Surrogate-model predictions

When NiMnSb(111) [F-43m] grown on MoO2(010) [P21/c] is calculated with ML-predicted r²SCAN+rVV10, the ideal work of separation (W_sep) is 2.2 J/m².

We ran ML-predicted r²SCAN+rVV10 on CuInSe2(101) [I-42d] grown on ScTaO4(010) [P2/c] and found that its ideal work of separation (W_sep) is 0.5 J/m².

When Ti3Al(10-10) [P63/mmc] grown on SrIn2P2(0001) [P63/mmc] is calculated with ML-predicted r²SCAN+rVV10 (remark: this method failed a lab check: work of separation), the ideal work of separation (W_sep) is 2.7 J/m².

We ran ML-predicted r²SCAN+rVV10 on HfB2(10-11) [P6/mmm] grown on LaPt2(110) [Fd-3m] and found that its ideal work of separation (W_sep) is 3.3 J/m².

When LaZn(100) [Pm-3m] grown on OsAs2(010) [Pnnm] is calculated with ML-predicted r²SCAN+rVV10 (remark: this method failed a lab check: work of separation), the ideal work of separation (W_sep) is 2.5 J/m².

When Pm-3m BaZrO3(100) on P-3m1 La2O2Se(0001) is calculated with ML-predicted r²SCAN+rVV10, the ideal work of separation (W_sep) is 1.2 J/m².

When TaB2(0001) [P6/mmm] grown on NiSb2(101) [Pnnm] is calculated with ML-predicted r²SCAN+rVV10, the ideal work of separation (W_sep) is 3.1 J/m².

When Na2Se(110) [Fm-3m] grown on CaSnO3(001) [Pnma] is calculated with ML-predicted r²SCAN+rVV10, the ideal work of separation (W_sep) is 0.9 J/m².

We ran ML-predicted r²SCAN+rVV10 on Fe(110) [Im-3m] grown on RbErS2(10-14) [R-3m] (remark: this method failed a lab check: work of separation) and found that its ideal work of separation (W_sep) is 1.4 J/m².

We ran ML-predicted r²SCAN+rVV10 on Fm-3m SnF3(110) on P6222 CrSi2(10-10) and found that its ideal work of separation (W_sep) is 2.2 J/m².

We ran ML-predicted r²SCAN+rVV10 on RhSi(110) [P213] grown on Sc2S3(001) [Fddd] (remark: this method failed a lab check: work of separation) and found that its ideal work of separation (W_sep) is 0.9 J/m².

When Pm-3m TmAu(100) on Pm-3m K3AuO(110) is calculated with ML-predicted r²SCAN+rVV10 (remark: this method failed a lab check: work of separation), the ideal work of separation (W_sep) is 1.1 J/m².

We ran ML-predicted r²SCAN+rVV10 on Hf2Te(100) [C2/m] grown on V(110) [Im-3m] and found that its ideal work of separation (W_sep) is 2.8 J/m².

When Sn(100) [I41/amd] grown on TaN(10-10) [P-62m] is calculated with ML-predicted r²SCAN+rVV10, the ideal work of separation (W_sep) is 2.5 J/m².

When Cr3Si(110) [Pm-3n] grown on Ni2Si(001) [Pnma] is calculated with ML-predicted r²SCAN+rVV10, the ideal work of separation (W_sep) is 5.6 J/m².

We ran ML-predicted r²SCAN+rVV10 on In(001) [I4/mmm] grown on YRh2(110) [Fd-3m] and found that its ideal work of separation (W_sep) is 2.9 J/m².

When P63mc InN(0001)B on P-3m1 Li2CeN2(0001) is calculated with ML-predicted r²SCAN+rVV10, the ideal work of separation (W_sep) is 1.7 J/m².

We ran ML-predicted r²SCAN+rVV10 on AuI(001) [P42/ncm] grown on GaTe(20-1) [C2/m] and found that its ideal work of separation (W_sep) is 0.2 J/m².

When Co2FeGa(100) [Fm-3m] grown on ZnAl2O4(100) [Fd-3m] is calculated with ML-predicted r²SCAN+rVV10 (remark: this method failed a lab check: work of separation), the ideal work of separation (W_sep) is 2.8 J/m².

We ran ML-predicted r²SCAN+rVV10 on Ba2ZrS4(001) [I4/mmm] grown on RbCaF3(100) [Pm-3m] and found that its ideal work of separation (W_sep) is 0.6 J/m².

We ran ML-predicted r²SCAN+rVV10 on ScPt3(100) [Pm-3m] grown on PaAs(100) [Fm-3m] and found that its ideal work of separation (W_sep) is 3.9 J/m².

When Fm-3m ZrB12(100) on Fm-3m BaF2(111) is calculated with ML-predicted r²SCAN+rVV10 (remark: this method failed a lab check: work of separation), the ideal work of separation (W_sep) is 1 J/m².

We ran ML-predicted r²SCAN+rVV10 on Ti3SiC2(0001) [P63/mmc] grown on HfB12(111) [Fm-3m] and found that its ideal work of separation (W_sep) is 8.5 J/m².

When P-3m1 MgCl2(0001) on C2221 Y3TaO7(110) is calculated with ML-predicted r²SCAN+rVV10, the ideal work of separation (W_sep) is 0.5 J/m².

When ZrAl3(001) [I4/mmm] grown on ScAl3(100) [Pm-3m] is calculated with ML-predicted r²SCAN+rVV10, the ideal work of separation (W_sep) is 3.4 J/m².

When CoGa3(111) [P42/mnm] grown on MgCu2(111) [Fd-3m] is calculated with ML-predicted r²SCAN+rVV10, the ideal work of separation (W_sep) is 2.6 J/m².

We ran ML-predicted r²SCAN+rVV10 on a Co(0001)/orthorhombic perovskite-structured LaGaO3(120) stack (remark: this method failed a lab check: a work of adhesion's change between two substrates) and found that its separation work is 1.4 J/m².

When TaSb2(10-1) [C2/m] grown on Hf(10-11) [P63/mmc] is calculated with ML-predicted r²SCAN+rVV10, the ideal work of separation (W_sep) is 2.5 J/m².

When NdZn(110) [Pm-3m] grown on V(100) [Im-3m] is calculated with ML-predicted r²SCAN+rVV10, the ideal work of separation (W_sep) is 2.9 J/m².

We ran ML-predicted r²SCAN+rVV10 on GeTe(11-20) [R3m] grown on AgGaTe2(110) [I-42d] and found that its ideal work of separation (W_sep) is 0.7 J/m².

We ran ML-predicted r²SCAN+rVV10 on LaCu2(10-11) [P6/mmm] grown on RbDyO2(10-14) [R-3m] (remark: this method failed a lab check: work of separation) and found that its ideal work of separation (W_sep) is 1.2 J/m².

We ran ML-predicted r²SCAN+rVV10 on HfIr3(100) [Pm-3m] grown on Nb3Sn(110) [Pm-3n] and found that its ideal work of separation (W_sep) is 6 J/m².